Within ML-DFT (r2SCAN), V2Sb3PS3 [C2/m] is found to have an imaginary dielectric function ε2(633 nm) of 18.
Zr3Mo7 [#2] was studied in ML-DFT (r2SCAN), where its N(EF) including spin-orbit coupling equals 0.59 per eV per atom.